# A fitted model's guesses for real and hypothetical materials

K₂V₃H₈C₃N₁₄O₂ (P-1) / ML-r2SCAN+rVV10 / elastic constant (C33): 53 GPa
IrRhS₆Ta₄Te₆ (I4mm) / ML-r2SCAN+rVV10 / elastic constant (C33): 68 GPa
BaCoSnF6 (C2) / ML-r2SCAN+U / elastic constant (C33): 55 GPa
Au₅La₂Si (Imm2) / ML-DFT (r2SCAN) / elastic constant (C33): 123 GPa